{"formula": "MgZrTa", "sg": "P6₃22", "xc": "ML-DFT (r2SCAN)", "shear modulus of elasticity [GPa]": 42}
{"formula": "I-42d silica (101) covered by R-3m diyttrium carbide (0001)", "xc": "ML-r²SCAN+rVV10 with HSE06 band edges", "remark": "this method failed a lab check", "electron barrier height [eV]": 1.9}
{"formula": "Bi₃IrO₆", "sg": "R-3", "case": "interstitial oxygen (Oᵢ)", "xc": "ML-r²SCAN with HSE06 band edges", "remark": "further charges may be stable", "(0/-) acceptor level above the valence band [eV]": 0.4}
{"formula": "Hf₄PtSi₅", "sg": "P4₂/nmc", "xc": "ML-DFT (PBEsol)", "predicted bandgap energy [eV]": 0.0}
{"formula": "(20-1)-oriented NaTiS₄ surface", "sg": "C2/c", "xc": "ML-DFT (r2SCAN)", "surface energy [J m⁻²]": 0.2}
{"formula": "Rb₂Au₂S₃", "sg": "C2/c", "xc": "ML-r²SCAN+rVV10", "average electron effective mass [m0]": 0.8}
{"formula": "glassy Ca-Pb-O (cation ratio Ca:Pb = 53:47)", "xc": "ML-r²SCAN with HSE06's shift", "remark": "a learned potential made the glass; this method failed a lab check", "predicted optical band gap Eg from the Tauc plot [eV]": 2.7}
{"formula": "titanium aluminide (101) on a WC-terminated ζ-Fe2N-structured ditungsten carbide (110) substrate", "xc": "ML-r²SCAN+rVV10", "remark": "this method failed a lab check", "ideal work of separation (W_sep) [J m⁻²]": 4.4}